Estimated by a model fitted to DFT

Q: What does estimated HSE06 give for Ca at the Si position adjacent to H in an interstitial position in α-quartz SiO2 (remark: shallow levels aren't counted)?
A: The (-/0) CTL below the CBM is 5.66 eV.

Task: estimate the ML-HSE06 result for C at the N position adjacent to Be in an interstitial position in sinoite (Si2N2O) (remark: shallow levels aren't counted).
Answer: (-/+) CTL below the CBM 1.45 eV